1. Cu6SbAsSe6 (R3): ML-DFT-r2SCAN (remark: without LO-TO splitting) top optical phonon 234 cm⁻¹
2. a-(SiO2)0.6(TiO2)0.4: ML-r2SCAN with HSE06's shift (remark: a learned potential made the glass; this method failed a lab check) estimated Tauc gap 4.67 eV
3. a-Ge11Sb28Te61 (at.%): ML-r2SCAN+D3 (remark: a learned potential made the glass) formation energy 0.01 eV/atom
4. Mo2WI4Cl8 (P42/m): ML-r2SCAN+U estimated band gap 1.18 eV
5. germanium(IV) sulfide (GeS2) (P2): ML-r2SCAN and r2SCAN+rVV10 electronic permittivity 5.25
6. O1 Sc1 Ti3 (Pm-3m), (221) face: ML-DFT-r2SCAN surface energy 1.77 J/m²
7. Cl4 K3 N1 O3 Zn1 (Pnma), O_i center: ML-r2SCAN with HSE06 band edges (remark: further charges may be stable) transition level above valence band (+1/0) 1.02 eV
8. BaSn2O3 (Pnna), Sn and Ba on each other's sites, charge: 0: ML-DFT-r2SCAN energy to exchange two nearby atoms 2.30 eV
9. F6 Li4 Mg1 (R-3c): ML-r2SCAN+rVV10 hole mass 7.2 m_e
10. Na2GaAlSn4 (P63cm), (11-20) surface: ML-DFT-r2SCAN ionization potential 3.93 eV
11. Fe1 O7 Sb3 Si1 (P63), (10-10) face, from the bulk band edges: ML-DFT-r2SCAN ionization potential 4.96 eV
12. Ca5 Cl12 Mn1 (Pnna): ML-r2SCAN+U+rVV10 mean electron mass 7.0 electron masses
13. RuW23Ir48 (C222): ML-DFT-HSE06 estimated band gap 0.00 eV
14. indium arsenide/In0.5Al0.5As0.9375Sb0.0625 heterojunction, coherently strained to (001)-oriented GaSb: ML-HSE06 with spin–orbit coupling (remark: this method failed a lab check) electron barrier from the first layer into the second 0.59 eV
15. a-(B2O3)0.5(In2O3)0.352(MgO)0.148: ML-DFT-r2SCAN (remark: a learned potential made the glass) static dielectric constant 9.2
16. Cu2HgI3Br (Cm): ML-r2SCAN+rVV10 bulk modulus 24.7 GPa
17. crystalline Ag3Al/a-Al2O3 interface: ML-DFT-r2SCAN (remark: a learned potential made the glass) unrelaxed work of separation 1.05 J/m²
18. In0.4375Ga0.5625As/AlAs0.8125P0.1875 on In0.03Al0.97P(110): ML-HSE06 with spin–orbit coupling (remark: this method failed a lab check) electron barrier from the first layer into the second 0.09 eV
19. Cd3PI2Cl (Pm), at 300 K: ML-r2SCAN+rVV10 isotopically pure lattice thermal conductivity 0.50 W/(m K)
20. In0.875Al0.125As0.125P0.875/InxAl1−xP (x = 0.375) heterojunction, coherently strained to (001)-oriented GaAs: ML-HSE06 with spin–orbit coupling (remark: this method failed a lab check) hole barrier from the first layer into the second 0.47 eV
21. Bi4 Ca2 Hf1 O10 (Fd-3m): ML-DD-RSH-CAM with spin-orbit coupling estimated band gap 3.91 eV
22. cubic ceria(110)/cubic carbon(111) heterointerface: ML-r2SCAN+rVV10 with HSE06 band edges valence offset (film less substrate) -0.87 eV
23. Sr(111) on HfGeO4(001) (scheelite structure): ML-r2SCAN+rVV10 (remark: this method failed a lab check) work of separation 1.67 J/m²
24. amorphous Ga42Zr26P22Al10 oxide: ML-r2SCAN+rVV10 (remark: a learned potential made the glass) formation energy -2.70 eV/atom
25. 1L molybdenum ditelluride on a titanium diselenide electrode: ML-r2SCAN+rVV10 with HSE06 band edges (remark: this method failed a lab check) electron barrier 1.38 eV
26. Fr1 Li1 O1 (P3m1): ML-r2SCAN+rVV10 mean electron mass 0.35 electron masses
27. trigonal magnesium bromide (0001)/monoclinic Gd3BiO3(100) interface: ML-r2SCAN+rVV10 (remark: this method failed a lab check) work of separation 0.25 J/m²
28. As3 La1 Mn1 Rh6 Sr2 (R3), (0001) face: ML-DFT-r2SCAN work function 2.31 eV
29. Fe3Ca/a-ZrO2 interface, with 4.5 O/nm² at the interface: ML-DFT-r2SCAN (remark: a learned potential made the glass) unrelaxed work of separation 3.05 J/m²
30. In4 La3 O12 Sr1 (Pm): ML-DFT-HSE06 estimated band gap 0.00 eV
31. Sr7Cr4O16(PO4)2 (P1): ML-r2SCAN+U static permittivity 10.3
32. K1 S2 Y1 (R-3m): ML-DFT-r2SCAN mean lattice thermal conductivity with one isotope of each element at 300 K by the Boltzmann equation in r2SCAN 5.4 W/(m K)